Values estimated by a neural network for known or invented materials (not simulated directly).

formula & space group & case & method & remark & result \\
\hline
Au(111) (Fm-3m) contact on RuAl2(111) (Fddd) & - & - & ML-r2SCAN+rVV10 with HSE06 band edges & this method failed a lab check & electron barrier 0.94 eV \\
a-SiO2/a-HfO2 interface with In–Mo oxide interlayer (cation ratio 50:50) & - & - & ML-r2SCAN & a learned potential made the glass; this method failed a lab check; the HfO2 is largely crystalline & threshold shift -0.205 V \\
monoclinic Ti3TaMo & C2/m & - & ML-r2SCAN & - & formation energy -0.02 eV/atom \\
(0001) rhombohedral Tl2MgMnO6 surface & R3 & from the bulk band edges & ML-r2SCAN & - & ionization energy 6.14 eV \\